Calculated results with some random noise added

approximate HSE06 run on wurtzite GaN (P63mc), single Be interstitial in the first coordination shell of Fe substituting for Ga finished: binding energy of the pair in charge state +2 = 0.61 eV
approximate HSE06 run on 4H-SiC (P63mc), nearest-neighbour configuration of Ge occupying one Si site and a single Mg atom replacing Si finished: pair binding energy (Ge_Si(0) + Mg_Si(-1) → Ge_Si–Mg_Si(-1)) = -0.22 eV
approximate HSE06 run on m-HfO2, Ba substituting for Hf and Zr occupying one Hf site on neighbouring sites (remark: the host may rearrange around Ba_Hf–Zr_Hf(+1); a lower state of Ba_Hf–Zr_Hf(+1) may be missing; the host may rearrange around Ba_Hf(+1); a lower state of Ba_Hf(+1) may be missing) finished: energy gain upon Ba_Hf(+1) + Zr_Hf(0) → Ba_Hf–Zr_Hf(+1) = -0.21 eV
approximate HSE06 run on α-Al2O3, fluorine atom occupying an oxygen site next to yttrium on the aluminum site finished: thermodynamic +1/-1 level above the valence band = 7.48 eV
approximate HSE06 run on monoclinic ZrO2 (P21/c), C_O-Mg_Zr complex finished: thermodynamic charge transition level (+2/0) from the valence band = 3.12 eV
approximate HSE06 run on Hf0.5Zr0.5O2 in hafnia's polar orthorhombic form, with Hf and Zr in alternate (001) planes, La at a site normally held by Zr and La substituting for Zr on neighbouring sites (remark: La_Zr–La_Zr(0) has rearranged away from the named sites; the host may rearrange around La_Zr–La_Zr(0)) finished: ε(0/-2) − E_V = 1.16 eV